However they are worded, all statements below give machine-learned estimates of the named method's results, not calculations or measurements. Some random noise has been added.

The ML-predicted r2SCAN interfacial work of separation for the Pd(111)/rutile-type RuO2(110) interface with 2.6 atoms/nm² of P (remark: not checked against measurements) is about 1.3 J/m².
In this work, the separation energy per unit area (after relaxation, impurity kept on the side that minimizes the energy) for a layer of Pd(001) on a substrate of ZrO2(110) (polar orthorhombic hafnia structure) with C at a dose of 1.3e15 cm^-2 sandwiched between them (remark: this method failed a lab check: a work of adhesion's change between two substrates) at the ML-predicted r2SCAN+rVV10 level is 1.13 J/m2.
At the ML-predicted r2SCAN level, the work of separation after relaxation for the CuAu(101)/Ti-ended aluminium diboride-type TiB2(0001) boundary decorated with 5.3 atoms/nm² of Cl (remark: not checked against measurements) is about 0.65 J/m2.
Here the work of adhesion (energy per area to part the interface into relaxed surfaces, leaving the impurity where the energy is lower) for an overlayer of Ti(0001) on Bi2O3(-101) (bismite structure) with 10.7 B atoms per square nanometre at the buried interface (remark: not checked against measurements) is given by ML-predicted r2SCAN as about 3.1 J/m².
The predicted relaxed work of adhesion for a layer of Al3Sc(111) on a substrate of MgF2(110) (rutile structure) with 6.7 N atoms per square nanometre sandwiched between them (remark: not checked against measurements), using ML-predicted r2SCAN, is 0.9 J/m².
Within the ML-predicted r2SCAN approximation, the work of separation (relaxed separated slabs minus the joined interface, per unit area, with the impurity on its preferred side) for the interface between Co(0001) and SrO-ended SrTiO3(001) (cubic perovskite structure) containing 4.0 Zr atoms per square nanometre (remark: not checked against measurements) takes the value 1.28 J/m2.
In ML-predicted r2SCAN, the interfacial work of separation associated with Mo(110) on tetragonal zirconia-type ZrO2(101) with 0.20 ML of C where the two meet (remark: not checked against measurements) is about 1.31 J/m2.
Within ML-predicted r2SCAN+rVV10, the work of separation (relaxed separated slabs minus the joined interface, per unit area, with the impurity on its preferred side) for LaScO3(100) (orthorhombic perovskite structure) coated with W(110), with 7.7 atoms of Cl per square nanometre at the boundary (remark: this method failed a lab check: a work of adhesion's change between two substrates) comes to about 0.53 J/m².
